# Surrogate-model predictions for materials that may not exist

Crystal  Theory  Remark  low-frequency dielectric constant
non-crystalline 85.2Ga2O3-14.8SnO2 (mol%)  ML-DFT (r2SCAN)  a learned potential made the glass  12